Machine-learning estimates for known or invented materials.

| Compound | Functional | Remark | Result |
|---|---|---|---|
| a-GeBOxNy (Ge:B = 90:10, O:N = 30:70) | ML-r2SCAN+rVV10 | a learned potential made the glass | E 118 GPa |
| a-Si0.59Sc0.41O1.795 | ML-r²SCAN | a learned potential made the glass | predicted band gap Eg including band-tail states 4.3 eV |